A machine-learned model estimated all of the following values to approximate the stated functional; they are not calculations or measurements. Some random noise has been added.

Entry for the TiN(001)/ζ-Fe2N-type V2C(110) interface after the addition of 4.6e14 Ti atoms per square centimetre (remark: not checked against measurements): ML-predicted r²SCAN relaxed film-substrate work of separation = 2.3 J/m2.
In this work, the binding energy (positive if they attract) (between neutral defects) for the Pd_Sn–N_i pair in α-SnO (P4/nmm) at the ML-predicted HSE level is 0.33 eV.
The ML-predicted r²SCAN bulk-to-interface segregation energy for an interstitial Ta atom at the Ca5Ge3/Si(001) interface (remark: an idealized interface) is about -1.7 eV.
For one H atom in an interstitial position trapped by the dopant-decorated vacancy B4V in diamond-cubic Ge (remark: all defects neutral), the stepwise interstitial binding energy expected from ML-predicted HSE is 3.0 eV.
With exchange and correlation described by ML-predicted HSE, the binding energy E_b for neutral defects (positive means attraction) for Cr on Ge's site next to Pt on Si's site in zinc-blende SiGe (F-43m, an ordered alloy) is 0.8 eV.
For Ga-terminated 211 MAX-type Ti2GaC(0001) coated with Ru(0001), with a sheet density of 3.5e14 Zr atoms per cm² at the boundary (remark: this method has passed no lab check, and failed one on pairs that react), the relaxed interfacial work of separation expected from ML-predicted r²SCAN+rVV10 is about 4.0 J/m2.
The interfacial work of separation (both surfaces relaxed, impurity retained by the one that binds it more strongly) that ML-predicted r²SCAN+rVV10 assigns to an interface holding N at 2.4 atoms per nm² between NiAl(110) and TaN(110) (rock salt type) (remark: this method has passed no lab check, and failed one on pairs that react) is about 2.60 J/m2.
